Neural-network predictions (not calculations).

Ga3Zn24Ni33LuGe3(001) surface (Cmm2, No. 35) | ML-RPBE | DFT-RPBE CO adsorption energy -1.35 eV
Al0.9375Ga0.0625P/Al0.5625Ga0.4375As0.1875Sb0.8125 on GaAs(110) | ML-HSE06+SOC (remark: this method failed a lab check) | conduction-band offset (Al0.5625Ga0.4375As0.1875Sb0.8125 minus Al0.9375Ga0.0625P) 0.06 eV
Hf2Pd/α-Ga2O3(0001) stack | ML-r²SCAN with HSE06 band edges (remark: this method failed a lab check) | n-type SBH -0.05 eV
Sr8K2Te9 (I-43m, No. 217) | ML-r²SCAN | static k value 10.1
I5As3O10(01-1) surface (P-1, No. 2), from the bulk band edges | ML-HSE | ionization energy 6.66 eV
amorphous 73.9Al2O3-17.4HfO2-8.7ZrO2 (mol%) | ML-r²SCAN+rVV10 (remark: a learned potential made the glass) | mass density 4.16 g/cm3
ScSr2O3F (P4/nmm, No. 129), V_F | ML-DD-RSH-CAM (remark: further charges may be stable) | (0/-) level relative to the valence band maximum 5.71 eV
Sb4TeO5(01-18) surface (R3, No. 146) | ML-r²SCAN+rVV10 | ionization energy 5.09 eV
MoTiMgO6(10-11) surface (P312, No. 149) | ML-r²SCAN | surface energy σ 0.77 J/m²
VAg2RbS4 (P21, No. 4) | ML-r²SCAN | formation energy -0.81 eV/atom
IrFeO5 (P-1, No. 2) | ML-r²SCAN+U (remark: without LO-TO splitting) | highest phonon wavenumber at q = 0 (without LO–TO splitting) 780 1/cm
amorphous As23Si34Ge13Se30 | ML-r²SCAN+D3 (remark: a learned potential made the glass) | energy of formation -0.12 eV/atom
SnPdNb2(112) surface (Immm, No. 71) | an ML model of the study of adsorption in HSE06+D4 (starting from r²SCAN's structures) | H adsorption energy (HSE06+D4) -1.10 eV
NaSr5GdMg5O12 (P-1) | ML-r²SCAN | incompressibility 108 GPa
Be3Hf(0001) surface (P63/mmc, No. 194) | ML-r²SCAN | surface energy σ 2.37 J/m²
In0.5Al0.125Ga0.375P/AlGaAs (43.75% Al) (substrate: ZnSe(001)) | ML-HSE06+SOC (remark: this method failed a lab check) | valence-band offset (In0.5Al0.125Ga0.375P minus Al0.4375Ga0.5625As) -0.31 eV
Nb3Zr on HfSiO4 | ML-r²SCAN (remark: a learned potential made the glass; this method failed a lab check) | WF_eff 3.99 eV
AlGaSb (43.75% Al)/InAlSb (37.5% In) (substrate: In0.25Al0.75Sb(001)) | ML-HSE06+SOC (remark: this method failed a lab check) | conduction-band offset (In0.375Al0.625Sb minus Al0.4375Ga0.5625Sb) 0.29 eV
crystalline BaMoC2 on HfO2, interfacial oxygen 4.5 nm⁻² | ML-r²SCAN (remark: a learned potential made the glass) | ideal work of separation with unrelaxed surfaces 2.69 J/m²
Pd5B2/InGaAs2(001) stack | ML-r²SCAN with HSE06 band edges (remark: this method failed a lab check) | n-type SBH 0.04 eV
La3Fe4B12Ru8 (P42/n, No. 86), interchange of one Fe atom and one B atom, charge: 0 | ML-r²SCAN | E_f (close antisite pair) 1.77 eV
AlAgCu2(10-12) surface (P63/mmc, No. 194) | ML-r²SCAN | adsorption energy of H2O calculated with the r²SCAN functional -0.57 eV
Cd2La2SbPO2 (P4mm, No. 99) | ML-r²SCAN | formation energy -1.96 eV/atom
SrThSnTe5 (P21) | ML-r²SCAN | formation energy -1.14 eV/atom